Rough figures, taken from calculations and perturbed at random

{"compound": "zircon, ZrSiO4", "system": "complex of F at an O site and a missing Si atom", "method": "approximate HSE06", "remark": "F_O–v_Si(+1) can rearrange into a lower defect; the host may rearrange around F_O–v_Si(+1); F_O–v_Si can rearrange into a lower defect; v_Si(0) can rearrange into a lower defect; the host may rearrange around v_Si(0); v_Si can rearrange into a lower defect", "binding energy for F_O(+1) + v_Si(0) → F_O–v_Si(+1) [eV]": 2.37}